Task: estimate the ML-r2SCAN meta-GGA result for amorphous Se54Ge27B11As8 (remark: a learned potential made the glass).
Answer: static k value 11.6